Crystal & Space group & Functional & Result \\
\hline
Sr$_{2}$LuGaSe$_{5}$ & No. 36 & ML-r2SCAN & electronic dielectric permittivity ε$_{el}$ (r2SCAN meta-GGA) 6.07 \\
KBaScPoO$_{6}$ & No. 129 & ML-HSE06 & high-frequency dielectric constant ε$_{∞}$ 4.29 \\
Gd$_{2}$Ni$_{2}$O$_{5}$ & No. 26 & ML-r²SCAN+U and HSE06 & high-frequency dielectric constant ε$_{∞}$ 4.65 \\
ZnCdAg$_{2}$O$_{5}$ & No. 143 & ML-r2SCAN & high-frequency dielectric constant ε$_{∞}$ 8.9 \\
CsNaCrMoO7 & P21/c & ML-HSE06 & high-frequency dielectric constant ε$_{∞}$ 2.75 \\
C$_{14}$H$_{9}$Cu$_{2}$N$_{5}$S$_{2}$ & No. 2 & ML-r2SCAN & high-frequency dielectric constant ε$_{∞}$ 3.98 \\
Hf$_{3}$Sn$_{3}$Rh$_{8}$O$_{24}$ & No. 163 & ML-HSE06 & high-frequency dielectric constant ε$_{∞}$ 5.63 \\
Hf$_{4}$V$_{2}$O$_{13}$ & No. 140 & ML-r2SCAN & high-frequency dielectric constant ε$_{∞}$ 4.88 \\
AgSbSO$_{2}$F$_{6}$ & No. 14 & ML-r2SCAN & electronic dielectric permittivity ε$_{el}$ (r2SCAN meta-GGA) 2.39 \\
Sn$_{4}$Se$_{3}$S & No. 6 & ML-r²SCAN and r²SCAN+rVV10 & high-frequency dielectric constant ε$_{∞}$ 14.4 \\
Sr$_{3}$Ga$_{2}$O$_{6}$ & No. 146 & ML-r2SCAN & high-frequency dielectric constant ε$_{∞}$ 3.22 \\
C18H38Cl4CrO4Zn2 & P-1 & ML-HSE06 & high-frequency dielectric constant ε$_{∞}$ 2.50 \\
CrVWO$_{6}$ & No. 163 & ML-HSE06 & high-frequency dielectric constant ε$_{∞}$ 5.73 \\
CoSbW$_{2}$O$_{8}$ & No. 15 & ML-r2SCAN & high-frequency dielectric constant ε$_{∞}$ 5.98 \\
NaTi$_{2}$N$_{3}$ & No. 63 & ML-r2SCAN & high-frequency dielectric constant ε$_{∞}$ 8.6 \\
Cs$_{3}$KZr$_{8}$P$_{12}$O$_{48}$ & No. 167 & ML-HSE06 & high-frequency dielectric constant ε$_{∞}$ 2.71 \\